Estimated by a model fitted to DFT

Q: What does ML-predicted HSE06 give for Mn on Ga's site next to interstitial O in CuAu-I ordered InGaAs2 [P-4m2] (an ordered alloy)?
A: The complex binding energy (energy cost of separating the pair) for Mn_Ga (q = -1) + Oᵢ (q = 0) ⇌ (Mn_Ga–Oᵢ) (q = -1) is 0.17 eV.

Task: estimate the estimated HSE06 result for the Be_Al–Hf_Al center in sapphire (Al₂O₃).
Answer: complex binding energy (energy cost of separating the pair) for Be_Al (q = -1) + Hf_Al (q = 0) ⇌ (Be_Al–Hf_Al) (q = -1) 0.4 eV

Task: estimate the ML-HSE06 result for the Ag_Si–Zn_Si center in 4H-SiC.
Answer: complex binding energy (energy cost of separating the pair) for Ag_Si (q = -1) + Zn_Si (q = -2) ⇌ (Ag_Si–Zn_Si) (q = -3) -0.51 eV

Task: estimate the ML-predicted HSE06 result for the S_O–Sb_Ga center in beta-Ga₂O₃.
Answer: complex binding energy (energy cost of separating the pair) for Fermi level at the host's own trapped hole's level -2.25 eV

Task: estimate the ML-predicted HSE06 result for the V_O–Crᵢ center in monoclinic HfO₂ [P2₁/c] (remark: shallow levels aren't counted).
Answer: (2−/−) double acceptor level below the conduction band 0.51 eV

Q: What does ML-predicted HSE06 give for the Coᵢ–Mnᵢ center in Si?
A: The complex binding energy (energy cost of separating the pair) for E_F at the VBM is -0.34 eV.

Task: estimate the ML-estimated r²SCAN result for S migration by the vacancy mechanism in Si3N4 [P63/m] (β-phase, on N's site, paired with a vacancy of N, charge 0).
Answer: migration barrier 5.33 eV

Task: estimate the ML-HSE06 result for the Sc_Mo–Y_Mo center in 2H-MoS₂ [P6₃/mmc].
Answer: complex binding energy (energy cost of separating the pair) for Sc_Mo (q = -1) + Y_Mo (q = -1) + h⁺ ⇌ (Sc_Mo–Y_Mo) (q = -1) 0.23 eV

Q: What does surrogate HSE06 give for the Ca_Ga–Hᵢ center in GaAs?
A: The complex binding energy (energy cost of separating the pair) for neutral pair from neutral constituents is 2.14 eV.

Q: What does surrogate HSE06 give for Cl on N's site next to interstitial Ni in wurtzite AlN [P63mc] (remark: shallow levels aren't counted)?
A: The (0/+) donor level above the valence band is 4.91 eV.

Task: estimate the estimated HSE06 result for the Se_O–Zn_Si center in zircon-type HfSiO₄.
Answer: complex binding energy (energy cost of separating the pair) for Se_O (q = +3) + Zn_Si (q = +1) ⇌ (Se_O–Zn_Si) (q = +4) 4.32 eV

Q: What does surrogate HSE06 give for the Ca_Ga–Cl_N center in GaN?
A: The complex binding energy (energy cost of separating the pair) for E_F at midgap is 1.3 eV.

Q: What does ML-HSE06 give for the Nb_W–Ti_W center in 2H-WSe₂?
A: The complex binding energy (energy cost of separating the pair) for Nb_W (q = -1) + Ti_W (q = -1) ⇌ (Nb_W–Ti_W) (q = -2) is -0.53 eV.

Q: What does ML-estimated HSE06 give for the Sb_Si–Fᵢ center in zinc-blende Si₀.₅Ge₀.₅ [F4̄3m] (atomically ordered alloy)?
A: The complex binding energy (energy cost of separating the pair) for Sb_Si (q = +1) + Fᵢ (q = -1) ⇌ (Sb_Si–Fᵢ) (q = 0) is 0.41 eV.

Q: What does estimated HSE06 give for the Fᵢ–Naᵢ center in C [Fd3̄m]?
A: The complex binding energy (energy cost of separating the pair) for neutral pair from neutral constituents is 6.93 eV.

Task: estimate the ML-r²SCAN result for titanium interstitial migration in ZnSe (charge state +2).
Answer: migration barrier 1.22 eV

Q: What does surrogate HSE06 give for the Se_O–Te_O center in fluorite CeO₂ (remark: shallow levels aren't counted)?
A: The (0/2+) transition level above the valence band is 1.74 eV.

Q: What does ML-predicted HSE06 give for B on Ga's site next to Zr on Zn's site in InGaZnO4 [P2/m] (an ordered alloy)?
A: The complex binding energy (energy cost of separating the pair) for E_F at midgap is 0.3 eV.

Task: estimate the ML-HSE06 result for the Coᵢ–Cuᵢ center in m-ZrO₂ (remark: shallow levels aren't counted).
Answer: (3+/4+) transition level above the valence band 1.92 eV

Q: What does ML-HSE06 give for the C_P–Na_In center in InP?
A: The complex binding energy (energy cost of separating the pair) for C_P (q = -1) + Na_In (q = -1) ⇌ (C_P–Na_In) (q = -2) is 0.03 eV.

Q: What does surrogate HSE06 give for bismuth interstitial migration in BN [P6₃/mmc] (hexagonal, charge state -1)?
A: The migration barrier is 0.35 eV.

Task: estimate the ML-estimated r²SCAN result for antimony interstitial migration in ZnTe (charge state +3).
Answer: migration barrier 1.11 eV

Q: What does surrogate HSE06 give for the Ti_Ge–Y_Ge center in alpha-quartz GeO₂?
A: The complex binding energy (energy cost of separating the pair) for neutral pair from neutral constituents is 0.46 eV.

Task: estimate the ML-predicted HSE06 result for the Y_In–Mnᵢ center in c-In₂O₃.
Answer: complex binding energy (energy cost of separating the pair) for neutral pair from neutral constituents 0.08 eV

Task: estimate the ML-estimated HSE06 result for the In_La–Sr_La center in hexagonal La₂O₃ [P3̄m1].
Answer: complex binding energy (energy cost of separating the pair) for In_La (q = -2) + Sr_La (q = -1) ⇌ (In_La–Sr_La) (q = -3) -0.07 eV

Task: estimate the surrogate r²SCAN result for Sc migration by the vacancy mechanism in TiN [Fm-3m] (rock-salt, on Ti's site, paired with a vacancy of Ti).
Answer: migration barrier 3.99 eV

Task: estimate the ML-HSE06 result for Al on Si's site next to a vacancy of Si in alpha-quartz SiO2 [P3221] (remark: shallow levels aren't counted).
Answer: (−/0) acceptor level above the valence band 2.16 eV

Q: What does ML-r²SCAN give for Hf migration by the interstitial mechanism in BeO [P63mc] (wurtzite, charge +2)?
A: The migration barrier is 1.59 eV.

Task: estimate the ML-HSE06 result for the Al_Mg–Be_Mg center in MgO.
Answer: complex binding energy (energy cost of separating the pair) for Al_Mg (q = +1) + Be_Mg (q = +1) ⇌ (Al_Mg–Be_Mg) (q = +2) -0.18 eV

Q: What does ML-HSE06 give for Ag on Sn's site next to N on O's site in rutile SnO2 [P42/mnm] (remark: shallow levels aren't counted)?
A: The (3−/−) transition level above the valence band is 2.34 eV.

Task: estimate the surrogate HSE06 result for silicon interstitial migration in ZnS [F4̄3m] (zinc-blende, charge state 0).
Answer: migration barrier 0.86 eV